Machine-learning estimates, not calculations

At the estimated HSE06 level, P substituting for O as a nearest neighbour of the Y_Ge substitutional defect in quartz-type GeO2 (remark: shallow levels aren't counted) shows a (+4/+2) level measured from the valence band maximum of 1.38 eV.
According to ML-HSE06, Te on the N sublattice as a nearest neighbour of the Y-on-Ga substitution in wurtzite GaN [P63mc] has a binding energy (positive if they attract) (Te_N(+1) + Y_Ga(0) → Te_N–Y_Ga(+1)) of -0.02 eV.
At the surrogate r2SCAN level, the -6 state of Ba_Hf bound to a nearest-neighbour Hf vacancy in HfO2 [Pca21] (polar orthorhombic) shows a long-range migration barrier of 3 eV.
According to estimated HSE06, diffusing Co interstitials, q = 0 in ZrO2 (tetragonal) has a hopping barrier for long-range diffusion of 1.56 eV.
At the surrogate HSE06 level, Li on Al's site next to Y on Al's site in α-Al2O3 shows a binding energy (positive if they attract) (Li_Al(-1) + Y_Al(0) → Li_Al–Y_Al(-1)) of 0.53 eV.
According to estimated HSE06, Ta at a site normally held by Mo immediately neighbouring Re on the Mo sublattice in 2H-MoS2 [P63/mmc] has a binding energy associated with Re_Mo(+1) + Ta_Mo(-1) → Re_Mo–Ta_Mo(0) of 0.36 eV.
According to estimated HSE06, substitutional copper on the carbon sublattice next to interstitial copper in 3C-SiC (remark: shallow levels aren't counted) has a (+2/+1) level measured from the valence band maximum of 0.07 eV.
According to ML-predicted HSE06, the Co_i defect and interstitial Cu on neighbouring sites in diamond cubic Si [Fd-3m] (remark: shallow levels aren't counted) has a transition level below conduction band (+1/0) of 0.4 eV.
At the ML-predicted r2SCAN level, vacancy-mediated Re diffusion in InP [F-43m] (zinc-blende, on In's site, paired with a vacancy of In, charge +1) shows an energy barrier for diffusion (excluding formation) of 2.22 eV.
At the surrogate HSE06 level, a nearest-neighbor pair of Zn on the Ga site and Sr at a Ga site in In0.5Ga0.5As, with In and Ga in alternate (001) planes (the real alloy is mostly random) shows a binding energy for Sr_Ga(0) + Zn_Ga(-1) + h⁺ → Sr_Ga–Zn_Ga(0) of 0.24 eV.
According to surrogate HSE06, the nearest-neighbour pair of the Be-on-Ge substitution and one O atom in an interstitial position in diamond-cubic Ge [Fd-3m] (remark: shallow levels aren't counted) has a 0/-2 charge-state transition energy above the VBM of 0.03 eV.
According to estimated HSE06, Ti on the Zn sublattice as a nearest neighbour of Zr occupying one Zn site in cubic ZnS has a neutral binding energy of 0.32 eV.
At the surrogate HSE06 level, phosphorus at a scandium site paired with yttrium replacing a scandium atom in cubic Sc2O3 [Ia-3] (remark: shallow levels aren't counted) shows a ε(0/-2) referenced to the valence band edge of 4.85 eV.
According to ML-estimated HSE06, interstitial Li with the Ga-on-Sn substitution as its nearest neighbour in tetragonal rutile SnO2 has a binding energy of the neutral pair of 2.88 eV.
At the estimated HSE06 level, Hf on Ti's site next to N on O's site in anatase TiO2 [I41/amd] (remark: shallow levels aren't counted) shows a thermodynamic +7/+5 level above the valence band of 1.4 eV.
At the ML-estimated HSE06 level, a single O interstitial next to one Fe atom in place of a host Si atom in α-quartz SiO2 (remark: shallow levels aren't counted) shows a location of ε(+2/+1) above the valence band edge of 0.05 eV.
At the ML-estimated HSE06 level, Be on In's site next to interstitial Cu in bixbyite In2O3 [Ia-3] shows an energy lowering upon pairing, Be_In(0) + Cu_i(+2) → Be_In–Cu_i(+2) of 1.68 eV.
According to ML-estimated HSE06, In occupying one W site directly beside one Mn atom in place of a host W atom in 2H-WS2 [P63/mmc] has a binding energy for In_W(-1) + Mn_W(0) → In_W–Mn_W(-1) of 0.69 eV.
According to ML-predicted HSE06, B on Sn's site next to interstitial H in alpha-SnO [P4/nmm] (remark: shallow levels aren't counted) has a thermodynamic charge transition level (+2/0) from the valence band of 0.05 eV.
At the estimated HSE06 level, P replacing an O atom next to W substituting for In in crystalline InGaZnO4, with Ga and Zn ordered in rows shows a binding energy (positive if they attract) (P_O(+5) + W_In(+3) → P_O–W_In(+8)) of -2.82 eV.
According to ML-estimated r2SCAN, vacancy-assisted Zn on Si sites (with V_Si) in fluorite-type CoSi2 has a migration barrier of 1.92 eV.
According to surrogate r2SCAN, As_int in the -1 charge state in rhombohedral LaAlO3 has a migration barrier of 0.98 eV.
According to ML-estimated HSE06, the Sc_Al-Cr_i complex in wurtzite AlN (remark: shallow levels aren't counted) has a +1/0 level, VBM-referenced of 3.68 eV.
According to ML-estimated HSE06, Sc on Sr's site next to Zn on Ti's site in tetragonal SrTiO3 has a binding energy in the neutral charge state of 2.67 eV.
At the estimated HSE06 level, one Ca atom in place of a host Hf atom adjacent to Y on the Hf sublattice in HfZrO4 [Pc] (an ordered alloy) shows a binding energy for Ca_Hf(0) + Y_Hf(0) → Ca_Hf–Y_Hf(0) of 0.61 eV.
According to ML-predicted HSE06, Te on the C sublattice in the first coordination shell of Ge substituting for C in C [Fd-3m] (remark: shallow levels aren't counted) has a transition level above valence band (+2/+1) of 2.67 eV.
According to ML-predicted HSE06, the Sr-on-Zn substitution and Si on the Se sublattice on neighbouring sites in zinc-blende ZnSe has a pair binding energy (Si_Se(0) + Sr_Zn(0) → Si_Se–Sr_Zn(0)) of 0.31 eV.
According to ML-predicted DFT (r2SCAN), interstitial vanadium diffusion in aluminum arsenide (AlAs) [F-43m] (zinc-blende, triply positive) has a migration barrier of 1.53 eV.
According to estimated r2SCAN, carbon hopping via vacancies in Si2N2O [Cmc21] (orthorhombic, on N's site, paired with a vacancy of N, charge 0) has a migration barrier of 4.47 eV.